Neural-network predictions for materials that may not exist (not simulated directly):

At the ML-DFT (r2SCAN) level, the V(N)^0 defect in HfN2Zr2 in Immm (N-rich) shows a defect formation energy of 4.2 eV. At the ML-DFT (r2SCAN) level, the V(Pd)^0 defect in CaGePd in Pnma (Pd-rich) shows a defect formation energy of 1.9 eV. At the ML-r²SCAN+rVV10 level, a neutral Te vacancy in ZnCd3Te4 in P-43m (Te-rich) shows a defect formation energy of 2.8 eV. At the ML-DFT (r2SCAN) level, a neutral Cl vacancy in TlSO3Cl in R-3m (Cl-rich) shows a defect formation energy of 2.5 eV. At the ML-DFT (r2SCAN) level, the V(La)^0 defect in La2O9U2 in P-1 (La-rich) shows a defect formation energy of 13.3 eV. According to ML-DFT (r2SCAN), a neutral Hf vacancy in Cu2HfO4 in Pbam (Hf-rich) has a defect formation energy of 13.7 eV. According to ML-DFT (r2SCAN), the V(Ni)^0 defect in Ge4Ni in P3_121 (Ni-rich) has a defect formation energy of 1.8 eV. According to ML-DFT (r2SCAN), a neutral O vacancy in CuPt2O3 in P2/m (O-rich) has a defect formation energy of 2.7 eV. At the ML-DFT (r2SCAN) level, the V(Ru)^0 defect in AuCa2NRu in P4/mmm (Ru-rich) shows a defect formation energy of 1.6 eV. At the ML-DFT (r2SCAN) level, the V(Ti)^0 defect in C8TaTi7 in Fm-3m (Ti-rich) shows a defect formation energy of 7.4 eV. According to ML-r²SCAN+rVV10, a neutral Cl vacancy in Fr2TcCl6 in Fm-3m (Cl-rich) has a defect formation energy of 2.9 eV. According to ML-r²SCAN+U, a neutral O vacancy in KAmW4O12 in P4/mmm (O-rich) has a defect formation energy of 5.5 eV.